ML-r²SCAN+rVV10 predicts that bilayer MoSTe (remark: this method failed a lab check) has a work of separation of 0.346 J/m².

ML-r²SCAN gives a stack with a mixed oxide of tungsten (75%) and mercury (25%) between amorphous SiO2 and amorphous HfO2 (remark: a learned potential made the glass; this method failed a lab check; the HfO2 is largely crystalline) a threshold shift of -0.538 V.

ML-r²SCAN with hybrid band edges predicts that the MoSe2 monolayer–Al0.5P0.5O1.45N0.36 interface (remark: a learned potential made the glass; this method failed a lab check) has an electron barrier of 2.19 eV.

ML-r²SCAN+rVV10 gives amorphous Si92C8 at 2.458 g/cm³ (remark: a learned potential made the glass) a formation energy of 0.28 eV/atom.

ML-HSE gives antisite sulfur on the strontium sublattice in Sr3O2(SO4) in P-1, #2 (remark: further charges may be stable) a transition level above valence band (0/-1) of 3.16 eV.

ML-r²SCAN gives Fr4Ga6Se3O17 in C2/c, #15 a mean lattice thermal conductivity with one isotope of each element at 300 K by the Boltzmann equation in r2SCAN of 0.79 W/(m K).

ML-HSE06 with spin–orbit coupling gives GaP1−xSbx (x = 0.25)/GaAs1−xSbx (x = 0.4375), pseudomorphic on InAs0.4375P0.5625(110) (remark: this method failed a lab check) an electron barrier from the first layer into the second of 0.03 eV.

ML-r²SCAN gives the (010) face of ScPdB in Cmcm, #63 a work function of 4.24 eV.

ML-r²SCAN+rVV10 predicts that Ac3Ce3PtI10 in P-1 has an electron effective mass of 6.3 m_e.

ML-r²SCAN predicts that Cl in Al at 800 K has a free energy of segregation to grain boundaries of -1.39 eV.

ML-HSE06, on the structure from r²SCAN+U gives Na2Li2MnRhO6 in P-1, #2 an electronic permittivity of 5.10.

ML-r²SCAN+rVV10 with HSE06 band edges gives Au(111) [Fm-3m] on top of Ar(100) [Fm-3m] (remark: this method failed a lab check) an electron barrier of 4.26 eV.

an ML model of a learned potential gives a-Te53Se34As13 a density of 5.16 g/cm³.

ML-r²SCAN+rVV10 gives a-Ge49S32Ga10Te9 (remark: a learned potential made the glass) a density of 4.38 g/cm³.

ML-r²SCAN gives the c-BN(001)–MoRh3 interface an interface energy of 4.36 J/m².

ML-r²SCAN+rVV10 predicts that TaB(001) [Cmcm]/CuAlS2(101) [I-42d] (remark: this method failed a lab check) has a work of separation of 2.09 J/m².